Surrogate-model predictions

compound  system  functional  remark  +1/0 thermodynamic level (from VBM) [eV]
monoclinic HfO2  Al on Hf's site next to interstitial Cu  ML-estimated HSE06  shallow levels aren't counted  2.87